| Compound | Functional | Remark | Formation energy [eV/atom] |
|---|---|---|---|
| amorphous Hf-W-Ta-Ga-O (cation ratio Hf:W:Ta:Ga = 45:33:13:9) | ML-r2SCAN+rVV10 | a learned potential made the glass | -2.91 |
| amorphous Ti-doped La2O3 (13 cation % Ti) | ML-r2SCAN+rVV10 | a learned potential made the glass | -3.67 |
| amorphous germanium-tellurium-selenium (49 at.% Ge, 30 at.% Te and 21 at.% Se) | ML-r2SCAN+rVV10 | a learned potential made the glass | -0.01 |
| amorphous Ge33Sb4Te53P10 | ML-r2SCAN+rVV10 | a learned potential made the glass | 0.08 |
| amorphous Ni75Ti25 at 2.298 g/cm³ | ML-r2SCAN+rVV10 | a learned potential made the glass | -0.18 |
| amorphous Si14.2Ti12.8Zr9.5O44.4N19 | ML-r2SCAN+rVV10 | a learned potential made the glass | -2.65 |
| amorphous Si33.9Sr10.7O9.4N46 | ML-r2SCAN+rVV10 | a learned potential made the glass | -1.50 |
| amorphous Si90Zr10 oxynitride with 8% N | ML-r2SCAN+rVV10 | a learned potential made the glass | -2.84 |
| amorphous Si49P51 at 1.981 g/cm³ | ML-r2SCAN+rVV10 | a learned potential made the glass | 0.06 |
| amorphous bismuth(III) oxide | ML-r2SCAN+rVV10 | a learned potential made the glass | -1.26 |
| amorphous Ta-Ba-O (cation ratio Ta:Ba = 50:50) | ML-r2SCAN+rVV10 | a learned potential made the glass | -3.22 |
| amorphous Al73Zr18Hf9 oxide | ML-r2SCAN+rVV10 | a learned potential made the glass | -3.36 |
| amorphous aluminum-silver-selenium (22 at.% Al, 20 at.% Ag and 58 at.% Se) | ML-r2SCAN+rVV10 | a learned potential made the glass | -0.53 |
| amorphous Ta-In-Si-O (cation ratio Ta:In:Si = 67:23:10) | ML-r2SCAN+rVV10 | a learned potential made the glass | -2.81 |
| amorphous Si88Y12 oxynitride with 79% N | ML-r2SCAN+rVV10 | a learned potential made the glass | -1.53 |
| amorphous indium-germanium-tellurium-sulfur (17 at.% In, 46 at.% Ge, 15 at.% Te and 22 at.% S) | ML-r2SCAN+rVV10 | a learned potential made the glass | -0.11 |
| amorphous Ta35Si34Al31 oxide | ML-r2SCAN+rVV10 | a learned potential made the glass | -3.02 |
| amorphous Al-Si-Lu-O (cation ratio Al:Si:Lu = 67:17:16) | ML-r2SCAN+rVV10 | a learned potential made the glass | -3.26 |
| amorphous molybdenum-boron-phosphorus (64 at.% Mo, 30 at.% B and 6 at.% P) | ML-DFT (r2SCAN) | a learned potential made the glass | -0.07 |
| amorphous Si-Al-B-Zr-O (cation ratio Si:Al:B:Zr = 49:21:19:11) | ML-r2SCAN+rVV10 | a learned potential made the glass | -2.99 |
| amorphous Ba-Pb-Bi-O (cation ratio Ba:Pb:Bi = 47:30:23) | ML-r2SCAN+rVV10 | a learned potential made the glass | -1.97 |
| amorphous Mo61Ta39 at 2.401 g/cm³ | ML-r2SCAN+rVV10 | a learned potential made the glass | 0.32 |
| amorphous Si15.9Al13.9Zr11O28.4N30.8 | ML-r2SCAN+rVV10 | a learned potential made the glass | -2.19 |
| amorphous Co53B18W29 | ML-DFT (r2SCAN) | a learned potential made the glass | 0.14 |
| amorphous As9Se57Te34 | ML-r2SCAN+rVV10 | a learned potential made the glass | 0.09 |
| amorphous Bi55Zr38Ba7 oxide | ML-r2SCAN+rVV10 | a learned potential made the glass | -2.40 |
| amorphous silver-tellurium-sulfur (5 at.% Ag, 42 at.% Te and 53 at.% S) | ML-r2SCAN+rVV10 | a learned potential made the glass | 0.15 |
| amorphous Si27.6Al13O29.1N30.3 | ML-r2SCAN+rVV10 | a learned potential made the glass | -1.99 |
| amorphous boron-nitrogen (68 at.% B and 32 at.% N, mass density 2.316 g cm⁻³) | ML-r2SCAN+rVV10 | a learned potential made the glass | -0.45 |
| amorphous Mg-doped WO3 (16 cation % Mg) | ML-r2SCAN+rVV10 | a learned potential made the glass | -2.33 |
| amorphous iron-silicon-boron (68 at.% Fe, 6 at.% Si and 26 at.% B) | ML-DFT (r2SCAN) | a learned potential made the glass | -0.04 |
| amorphous Te52Si48 | ML-r2SCAN+rVV10 | a learned potential made the glass | 0.06 |